Predictions of a model fitted to DFT for known or invented materials (not simulated directly)

- Mg$_{2}$CoB$_{6}$ (space group Pbam): ML-r2SCAN ħω_p 2.14 eV
- Ca2MgIn7 (space group P-4m2): ML-r2SCAN ħω_p 4.22 eV
- PtFeIrAl (space group C2/m): ML-r2SCAN ħω_p 4.99 eV
- Ca$_{2}$MgRh$_{4}$As$_{3}$ (space group P$\bar{4}$m2): ML-r2SCAN ħω_p 3.25 eV
- Pd2MnMg3 (space group Pmc21): ML-r2SCAN ħω_p 4.00 eV
- IrPt4Cu3 (space group I-4): ML-r2SCAN ħω_p 3.25 eV
- ZnCo$_{2}$ReNi$_{2}$W$_{2}$ (space group P4mm): ML-r2SCAN ħω_p 3.64 eV
- Yb$_{2}$Ni$_{21}$B$_{6}$ (space group R32): ML-r2SCAN ħω_p 2.12 eV